Estimated by a model fitted to DFT

## α-GaN, vacant Ga site with one Be atom in an interstitial position as its nearest neighbour
ML-estimated HSE06 results
remark: shallow levels aren't counted
energy of the +2/+1 transition below the conduction band bottom: 3.18 eV

## wurtzite AlN, As in interstitial configuration in the +3 charge state
surrogate r2SCAN results
migration barrier: 1.61 eV

## Hf0.5Zr0.5O2 in hafnia's polar orthorhombic form, with Hf and Zr in alternate (001) planes, Na_Hf-Y_Hf complex
ML-estimated HSE06 results
energy gain upon Na_Hf(-1) + Y_Hf(-1) → Na_Hf–Y_Hf(-2): 0.08 eV

## rock-salt MgO, 1NN complex of a single Nb atom replacing Mg with a single Al atom replacing Mg
ML-predicted HSE06 results
binding energy for all-neutral constituents: 0.39 eV

## α-Al2O3, first-neighbour pair formed by the Fe interstitial and a single Hf atom replacing Al
surrogate HSE06 results
defect-pair binding energy for Hf_Al(+1) + Fe_i(+2) → Hf_Al–Fe_i(+3): -0.7 eV

## wurtzite BeO, complex of P occupying one O site and a single Fe interstitial at nearest-neighbour separation
estimated HSE06 results
remark: shallow levels aren't counted
-1/-3 charge-state transition energy above the VBM: 9.05 eV

## 4H-SiC, oxygen substituting for carbon beside beryllium at a carbon site
ML-HSE06 results
remark: shallow levels aren't counted
+1/0 level below the conduction band minimum: 2.48 eV

## α-quartz SiO2 (P3221), Re on Si's site next to S on O's site
surrogate HSE06 results
remark: shallow levels aren't counted
thermodynamic +3/+2 level above the valence band: 0.62 eV

## ZrO2, Co_int with charge +3, tetragonal
ML-estimated r2SCAN results
migration barrier: 2.48 eV

## silicon, nearest-neighbour configuration of the H interstitial and substitutional Cl on the Si site
ML-estimated HSE06 results
binding energy evaluated at mid-gap: 1.94 eV

## InGaZnO4 (P2/m), first-neighbour pair formed by Cd substituting for Ga and a single Y atom replacing Zn, an ordered alloy
ML-estimated HSE06 results
binding energy (positive if they attract) (Fermi level at mid-gap): 0.43 eV

## bulk 2H-WSe2, bromine replacing a selenium atom paired with lithium at a tungsten site
surrogate HSE06 results
remark: shallow levels aren't counted
transition level below conduction band (0/-1): 1 eV

## rhombohedral LaAlO3, Ga on O's site next to Si on Al's site
surrogate HSE06 results
neutral complex dissociation energy: 2.85 eV

## HfO2 (Pca21), N migration by the vacancy mechanism, polar orthorhombic, on O's site, paired with a vacancy of O, charge -1
ML-HSE06 results
diffusion barrier: 2.9 eV

## quartz-type GeO2, 1NN complex of Cu at an interstitial site with the Sc-on-Ge substitution
estimated HSE06 results
binding energy (positive if they attract) (Sc_Ge(0) + Cu_i(+1) → Sc_Ge–Cu_i(+1)): 1.8 eV

## β-Ga2O3, O vacancy adjacent to a single Ni interstitial
ML-estimated HSE06 results
remark: shallow levels aren't counted
transition level above valence band (+2/+1): 2.63 eV

## ceria (CeO2), Ca in place of one Ce atom paired with N in place of one O atom
ML-predicted HSE06 results
reaction energy gain for Ca_Ce(-2) + N_O(+5) → Ca_Ce–N_O(+3): 2.3 eV

## zircon, ZrSiO4, substitutional Na on the Si site adjacent to Ti occupying one Si site
estimated HSE06 results
binding energy associated with Na_Si(-1) + Ti_Si(0) → Na_Si–Ti_Si(-1): 0.44 eV

## litharge-type SnO, Re(i) with charge +2
ML-predicted r2SCAN results
hopping barrier for long-range diffusion: 1.16 eV

## zinc-blende ZnTe, interstitial Cu atom next to one S atom in place of a host Te atom
ML-estimated HSE06 results
binding energy (positive if they attract) (S_Te(0) + Cu_i(+1) → S_Te–Cu_i(+1)): 0.22 eV

## cubic Sc2O3 (Ia-3), Ti at a Sc site paired with a C_i interstitial
ML-HSE06 results
binding energy (attraction positive) for Ti_Sc(+1) + C_i(0) → Ti_Sc–C_i(+1): 0.73 eV

## WS2 (P63/mmc), interstitial Pd diffusion, bulk 2H, charge 0
estimated r2SCAN results
migration barrier: 0.93 eV

## diamond-cubic carbon, interstitial vanadium diffusion, q = -1
ML-estimated HSE06 results
migration barrier: 2.79 eV

## rutile SnO2, Mo substituting Sn and migrating via a Sn vacancy [-2]
surrogate HSE06 results
migration energy: 3.92 eV

## anatase TiO2 (I41/amd), first-neighbour pair formed by one Sr atom in place of a host Ti atom and a single O atom replacing Ti
ML-predicted HSE06 results
binding energy (positive if they attract) (O_Ti(+1) + Sr_Ti(-2) → O_Ti–Sr_Ti(-1)): 1.33 eV

## zinc-blende GaAs (F-43m), Re_Ga substitution next to a Li_i interstitial
ML-HSE06 results
binding energy (positive if they attract) (Re_Ga(-1) + Li_i(+1) → Re_Ga–Li_i(0)): 0.49 eV

## InP (F-43m), palladium migration by the interstitial mechanism, zinc-blende, charge +2
ML-predicted HSE06 results
long-range migration barrier: 0.91 eV

## hafnon (HfSiO4), complex of substitutional magnesium on the hafnium sublattice and yttrium substituting for hafnium
estimated HSE06 results
binding energy (positive if they attract) (Mg_Hf(+1) + Y_Hf(0) → Mg_Hf–Y_Hf(+1)): 0.54 eV

## GaSb (F-43m), C interstitial with charge -2, zinc-blende
ML-r2SCAN results
diffusion barrier: 0.78 eV

## cuprite (Cu2O), B_Cu-H_i pair
ML-estimated HSE06 results
binding energy in the neutral charge state: 0.59 eV

## fluorite CaF2, C on the Ca sublattice adjacent to O substituting for F
ML-HSE06 results
remark: shallow levels aren't counted
thermodynamic +1/-1 level above the valence band: 5.83 eV

## zinc-blende AlAs (F-43m), 1NN complex of substitutional Hf on the Al site with K substituting for Al
estimated HSE06 results
stabilization energy of the pair in Hf_Al(+1) + K_Al(0) → Hf_Al–K_Al(+1): 0.29 eV